# Learned estimates of DFT results for possibly hypothetical materials (not calculations)

| Formula | Functional | Remark | Result |
|---|---|---|---|
| SrCO3(101)/HgCdTe2(001) [zincblende (100)] | ML-r2SCAN+rVV10 with HSE06 band edges | - | valence band discontinuity ΔEv (positive if higher in SrCO3) -2.28 eV |
| Pna21 ZnSiN2(010) on R-3m Cs2O(10-14), fit 3 | ML-r2SCAN+rVV10 with HSE06 band edges | - | valence band discontinuity ΔEv (positive if higher in ZnSiN2) -1.27 eV |
| MgSe(100)/Mg3Nb6O11(0001) | ML-r2SCAN+rVV10 with HSE06 band edges | - | valence band discontinuity ΔEv (positive if higher in MgSe) -1.72 eV |
| NaCl(110)/tetragonal PbTiO3(100), coincidence cell 2 | ML-r2SCAN+rVV10 with HSE06 band edges | - | valence band discontinuity ΔEv (positive if higher in NaCl) -1.26 eV |
| SrSe(100)/Rb2PtS2(011) | ML-r2SCAN+rVV10 with HSE06 band edges | - | valence band discontinuity ΔEv (positive if higher in SrSe) -0.65 eV |
| SrTiO3(100)/SrZnO2(001), coincidence cell 2 | ML-r2SCAN+rVV10 with HSE06 band edges | - | valence band discontinuity ΔEv (positive if higher in SrTiO3) -0.04 eV |
| tetragonal ZrO2(101)/SrMg2As2(0001) | ML-r2SCAN+rVV10 with HSE06 band edges | - | valence band discontinuity ΔEv (positive if higher in ZrO2) -3.76 eV |
| Ba4As2O(001)/BaSnO3(110) | ML-r2SCAN+rVV10 with HSE06 band edges | - | valence band discontinuity ΔEv (positive if higher in Ba4As2O) 3.01 eV |
| Cu2CdSiTe4(001)/monoclinic Ga2O3(100) | ML-r2SCAN+rVV10 with HSE06 band edges | - | valence band discontinuity ΔEv (positive if higher in Cu2CdSiTe4) 3.44 eV |
| SrS(100)/RbI(110), coincidence cell 2 | ML-r2SCAN+rVV10 with HSE06 band edges | - | valence band discontinuity ΔEv (positive if higher in SrS) 0.84 eV |
| ScVO4(101)/ZnTe(110) | ML-r2SCAN+rVV10 with HSE06 band edges | - | valence band discontinuity ΔEv (positive if higher in ScVO4) -3.18 eV |
| YPO4(100)/BaMg2As2(0001) | ML-r2SCAN+rVV10 with HSE06 band edges | - | valence band discontinuity ΔEv (positive if higher in YPO4) -4.46 eV |
| P-3m1 Ho2O2Se(0001) on P63/mmc BN(0001) | ML-r2SCAN+rVV10 with HSE06 band edges | 4f levels left out | valence band discontinuity ΔEv (positive if higher in Ho2O2Se) 1.94 eV |
| Cu2ZnGeSe4(001)/hexagonal CdO(11-20) | ML-r2SCAN+rVV10 with HSE06 band edges | - | valence band discontinuity ΔEv (positive if higher in Cu2ZnGeSe4) 1.10 eV |
| HgCdTe2(100) [zincblende (110)]/Ba3In2O6(001) | ML-r2SCAN+rVV10 with HSE06 band edges | - | valence band discontinuity ΔEv (positive if higher in HgCdTe2) 1.38 eV |
| Pnnm In4Se3(100) on R-3 BaSnF6(01-12), fit 4 | ML-r2SCAN+rVV10 with HSE06 band edges | - | valence band discontinuity ΔEv (positive if higher in In4Se3) 6.18 eV |
| AlGaAs2(001) [zincblende (100)]/Na2S(111) | ML-r2SCAN+rVV10 with HSE06 band edges | - | valence band discontinuity ΔEv (positive if higher in AlGaAs2) 1.84 eV |
| Si3Ge(112) [diamond structure (110)]/Al5C3N(0001) | ML-r2SCAN+rVV10 with HSE06 band edges | - | valence band discontinuity ΔEv (positive if higher in Si3Ge) 0.90 eV |
| BaWO4(001)/WS2(0001) | ML-r2SCAN+rVV10 with HSE06 band edges | - | valence band discontinuity ΔEv (positive if higher in BaWO4) -2.60 eV |
| AlP(110)/Zn3Mo2O9(001) | ML-r2SCAN+rVV10 with HSE06 band edges | - | valence band discontinuity ΔEv (positive if higher in AlP) 2.00 eV |
| NdPdBi(110)/BAs(110) | ML-r2SCAN+rVV10 with HSE06 band edges | 4f levels left out | valence band discontinuity ΔEv (positive if higher in NdPdBi) 0.56 eV |
| Cmce P(010) on R-3m Ca2NI(0001) | ML-r2SCAN+rVV10 with HSE06 band edges | - | valence band discontinuity ΔEv (positive if higher in P) 1.73 eV |
| MgAl2C2(0001)/MgBr2(0001) | ML-r2SCAN+rVV10 with HSE06 band edges | - | valence band discontinuity ΔEv (positive if higher in MgAl2C2) 3.95 eV |
| BeAl2O4(100)/SrTiO3(110) | ML-r2SCAN+rVV10 with HSE06 band edges | - | valence band discontinuity ΔEv (positive if higher in BeAl2O4) -0.11 eV |